# Approximate values from a learned model for real and hypothetical materials (not calculations)

ML-DFT-r2SCAN run on F2Ge2O3Sn (Pnma, No. 62) finished: hole effective mass m_h* = 2.22 m_e
ML-DFT-r2SCAN run on crystalline Hf3Nb/amorphous Al2O3, interfacial oxygen 2 nm⁻² (remark: a learned potential made the glass) finished: unrelaxed W_sep = 3.35 J/m2
ML-r2SCAN+rVV10 run on Cr3P3H8Se6Cl8F6 (R-3) finished: E_f = -1.15 eV atom⁻¹
ML-DFT-r2SCAN run on BaO7Pa2Ra (P-1, No. 2) finished: estimated band-gap energy = 3.28 eV
ML-RPBE run on Cu3In4Te8(110) surface (Imm2, No. 44) finished: adsorption energy of OH calculated with the RPBE functional = 0.50 eV
ML-r2SCAN+rVV10 with HSE06 band edges run on AlCu2InTe4 (I-4, No. 82), Mg-on-Cu substitution, optimal growth conditions for forming the defect (remark: further charges may be stable) finished: ΔH_f (E_F = E_VBM + E_g/2) = 0.68 eV
ML-r2SCAN with HSE06's shift run on SiAsSe glass (atomic ratio Si:As:Se = 20:11:69) (remark: a learned potential made the glass; this method failed a lab check) finished: estimated Tauc gap energy E_T = 2.00 eV
ML-DFT-r2SCAN run on AgO5PPb (C2/c, No. 15) finished: hole effective mass m_h* = 5.0 m_e
ML-r2SCAN+rVV10 run on Ca4MnS5 (I-4, No. 82) (remark: without LO-TO splitting) finished: maximum zone-center phonon frequency (no LO-TO splitting) = 295 cm⁻¹
ML-r2SCAN with HSE06's shift run on Mg33.5Ti7.2Al4.5O54.8 glass (remark: a learned potential made the glass; this method failed a lab check) finished: estimated Tauc gap energy E_T = 4.50 eV
ML-DFT-r2SCAN run on Mg3Rh4Si(0001) surface (R-3m, No. 166) finished: surface formation energy = 2.03 J/m2
ML-DFT-r2SCAN run on EuMo2O8Tl (Pbcn, No. 60) finished: electron effective mass = 17.8 m_e